Machine-learning estimates, not calculations

ML-predicted r2SCAN+rVV10 predicts that P63/mcm Hf5Ge3(10-11) on P63/mmc Zr2InN(10-10) has a work of interfacial separation of 2.1 J/m^2.

ML-predicted r2SCAN+rVV10 predicts that the cubic LiH (100)/cubic K2Te (110) interface has a work of interfacial separation of 0.3 J/m^2.

ML-predicted r2SCAN+rVV10 gives Fm-3m TaN(100) on F-43m BeS(100) (remark: this method failed a lab check: work of separation) a work of interfacial separation of 1.5 J/m^2.

ML-predicted r2SCAN+rVV10 predicts that the hexagonal BaAg5 (0001)/hexagonal MoSe2 (0001) interface (remark: this method failed a lab check: work of separation) has a work of interfacial separation of 0.8 J/m^2.

ML-predicted r2SCAN+rVV10 predicts that the tetragonal Ta3B2 (100)/tetragonal RuO2 (110) interface has a work of interfacial separation of 5 J/m^2.

ML-predicted r2SCAN+rVV10 predicts that the hexagonal Tl (0001)/rhombohedral Y6WO12 (11-20) interface (remark: this method failed a lab check: work of separation) has a work of interfacial separation of 0.7 J/m^2.

ML-predicted r2SCAN+rVV10 gives the orthorhombic TiB (210)/cubic Na (100) interface a work of interfacial separation of 1 J/m^2.

ML-predicted r2SCAN+rVV10 gives the cubic YPd3 (111)/hexagonal K3Sb (0001) interface (remark: this method failed a lab check: work of separation) a work of interfacial separation of 1.2 J/m^2.